Estimates for ideal, clean interfaces

When a film of tetragonal niobium arsenide (001) on tetragonal TiGa3 (101) is calculated with ML-predicted r2SCAN+rVV10, the work of separation is 3.98 J m⁻².

When Fd-3m SrPd2(100) on Cmc21 Sr2Nb2O7(010) is calculated with ML-predicted r2SCAN+rVV10 (remark: this method failed a lab check: work of separation), the work of separation is 1 J m⁻².

We ran ML-predicted r2SCAN+rVV10 on a film of tetragonal zirconium silicon sulfide (001) on tetragonal lead chlorofluoride (001) (remark: this method failed a lab check: work of separation) and found that its work of separation is 0.25 J m⁻².

We ran ML-predicted r2SCAN+rVV10 on a film of cubic zinc sulfide (110) on orthorhombic Ba2ZnBi2 (011) and found that its work of separation is 0.65 J m⁻².

When a film of cubic PtSn2 (111) on tetragonal copper aluminum diselenide (110) is calculated with ML-predicted r2SCAN+rVV10 (remark: this method failed a lab check: work of separation), the work of separation is 0.6 J m⁻².

When a film of tetragonal ditantalum silicide (112) on fcc platinum (111) is calculated with ML-predicted r2SCAN+rVV10, the work of separation is 5.14 J m⁻².

We ran ML-predicted r2SCAN+rVV10 on Pnma FeB(210) on R-3m NaYS2(10-14) (remark: this method failed a lab check: work of separation) and found that its work of separation is 1.16 J m⁻².

When a film of cubic Pd3Sn (111) on hexagonal barium nickelate (10-10) is calculated with ML-predicted r2SCAN+rVV10 (remark: this method failed a lab check: work of separation), the work of separation is 0.8 J m⁻².

We ran ML-predicted r2SCAN+rVV10 on a film of fcc rhodium (110) on hexagonal NbAu2 (10-10) and found that its work of separation is 5.99 J m⁻².

When Pm-3m ScRh3(110) on Fd-3m NdPt2(110) is calculated with ML-predicted r2SCAN+rVV10, the work of separation is 4.16 J m⁻².

We ran ML-predicted r2SCAN+rVV10 on a film of cubic lanthanum monoselenide (100) on PbFCl-type NdSF (001) (remark: this method failed a lab check: work of separation) and found that its work of separation is 1.11 J m⁻².

We ran ML-predicted r2SCAN+rVV10 on a film of cubic hafnium nitride (100) on hexagonal molybdenum ditelluride (0001) (remark: this method failed a lab check: work of separation) and found that its work of separation is 1.18 J m⁻².

When copper (001)/calcium oxide (110) is calculated with ML-predicted r2SCAN+rVV10 (remark: this method failed a lab check: a work of adhesion's change between two substrates), the work of separation is 1.64 J m⁻².

When a film of B2 PrMg (100) on fcc silver (111) is calculated with ML-predicted r2SCAN+rVV10, the work of separation is 1.85 J m⁻².

We ran ML-predicted r2SCAN+rVV10 on Pm-3m YPd3(110) on Fm-3m Co2MnSi(110) and found that its work of separation is 3.76 J m⁻².

When Pt3Sn (111)/lanthanum gallate (100) is calculated with ML-predicted r2SCAN+rVV10 (remark: this method failed a lab check: a work of adhesion's change between two substrates), the work of separation is 1.21 J m⁻².